Predictions of a model fitted to DFT for possibly hypothetical materials.

| formula | space group | case | method | remark | result |
|---|---|---|---|---|---|
| Fe (100)–ML WSe2 interface | - | - | ML-r²SCAN+rVV10 | - | work per unit area to rigidly separate the interface 0.95 J/m2 |
| TaTiOx glass (Ta:Ti = 53:47) | - | - | ML-DFT-r2SCAN | a learned potential made the glass | static dielectric constant ε0 23.4 |
| InxAl1−xAs (x = 0.625)/In0.75Ga0.25As0.4375P0.5625 heterostructure (substrate: GaAs(001)) | - | - | ML-HSE06 with spin–orbit coupling | this method failed a lab check | electron barrier from In0.625Al0.375As into In0.75Ga0.25As0.4375P0.5625 -0.21 eV |
| Sr3Au2Sb2 | P21/c | - | ML-r²SCAN+rVV10 | - | predicted energy gap 0.13 eV |
| Nb2Sc2C3 | C2/m | - | ML-DFT-r2SCAN | - | electrical resistivity at 300 K 32.9 micro-ohm cm |
| SrTiO3/CaSnO3 heterostructure (substrate: KTa0.5Nb0.5O3(001)) | - | - | an ML model of a dielectric-dependent hybrid with spin–orbit coupling | this method failed a lab check | electron barrier from SrTiO3 into CaSnO3 0.38 eV |
| InSe (2L) | - | - | ML-r²SCAN+rVV10 | this method failed a lab check | reversible work of separation per unit interface area 0.240 J/m2 |
| InP/CdS0.9375Te0.0625 on Al0.875Ga0.125As(001) | - | - | ML-HSE06 with spin–orbit coupling | this method failed a lab check | electron barrier from InP into CdS0.9375Te0.0625 -0.36 eV |
| Co10Fe10Yb6Si8C3 | P4_2/m | - | ML-DFT-r2SCAN | - | heat of formation -0.35 eV per atom |
| Rh3Li8Fr6O18 | P-1 | - | ML-DFT-r2SCAN | - | me* 17.1 mₑ |
| Hg2Pd2Ce | P4/nmm | - | ML-DFT-r2SCAN | - | shear modulus G 15.4 GPa |
| KSmS2 (10-14) (R-3m)/RbF (100) (Fm-3m) interface | - | - | ML-r²SCAN+rVV10 with HSE06 band edges | 4f levels left out | hole barrier from KSmS2 into RbF 4.32 eV |
| Zn16Ti6N | Im-3m | - | ML-DFT-r2SCAN | - | bulk modulus K 118 GPa |
| Sc4Ga2Sb9Pt9 | F-43m | - | ML-DFT-r2SCAN | - | plasma frequency 2.48 eV |
| TaHO2 | R3m | - | ML-DD-r²SCANH with spin-orbit coupling | - | predicted energy gap 5.06 eV |
| AlGaSb2 | R3m | Ga-site vanadium | ML-DFT-HSE06 | further charges may be stable | (0/-) CTL above the VBM 0.77 eV |